These calculated values have been blurred a little, so none is exact

Q: What does approximate DFT-HSE06 give for the C_O–H_i center in monoclinic hafnium dioxide (space group P21/c, #14) (remark: C_O–H_i(+7) may not be converged; C_O–H_i(+5) may not be converged)?
A: The transition level above valence band (+7/+5) is 1.34 eV.

Q: What does approximate DFT-HSE06 give for the Nb_Zr–Si_Zr center in monoclinic zirconium oxide?
A: The transition level above valence band (0/-1) is 4.36 eV.

Task: estimate the approximate DFT-HSE06 result for the Au_Si–S_Si center in diamond cubic silicon (space group Fd-3m, #227) (remark: at or just beyond a band edge in HSE06).
Answer: transition level above valence band (+2/+1) 0.76 eV

Task: estimate the approximate DFT-HSE06 result for Hf on Al's site next to Hf on Al's site in θ-Al2O3 (space group C2/m).
Answer: transition level above valence band (+2/+1) 4.78 eV